* tetragonal Mg3Sb8Sr4 (P-4m2): ML-r²SCAN+rVV10 450 nm reflectance 29.9 %
* Si3Ni8GePt20 (P-3m1): ML-r2SCAN meta-GGA worst-axis ρ0λ 30.8 ×10⁻¹⁶ Ω m²
* SrTi4Ni2 (Cmmm): ML-r2SCAN meta-GGA reflectivity at the dip wavelength 48.9 %
* tetragonal Al6CoSr (P4/mmm): ML-r2SCAN meta-GGA D(EF) 0.400 per eV per atom
* rhombohedral NSc4Si3 (R-3m): ML-r2SCAN meta-GGA imaginary dielectric function ε2 (interband only) at 2 eV 17.6
* tetragonal Ga3LaMg4 (P4/mmm): ML-r2SCAN meta-GGA atomisation energy per atom 2.78 eV per atom
* tetragonal Au2Dy5Ge (I4/mmm): ML-r2SCAN meta-GGA elastic constant C66 30.0 GPa
* triclinic O8PoSSb2 (P-1): ML-r2SCAN meta-GGA ΔEf with SOC -1.32 eV per atom
* tetragonal AgCr2GaPd2Ti2 (P-4m2): ML-r2SCAN meta-GGA P(EF) -21 %
* tetragonal Mo5Ta4Ti (P4/mmm): ML-r2SCAN meta-GGA σ_abs/V for a small spherical nanoparticle in water at λ = 400–700 nm 13.3 μm²/μm³
* monoclinic F6PdRb3 (P2_1/c): ML-r²SCAN shifted to the HSE06 gap absorption threshold for vertical transitions at α = 10 μm⁻¹ 5.10 eV
* Ni2Fe2N (P-4): ML-r2SCAN meta-GGA largest local moment 2.92 μB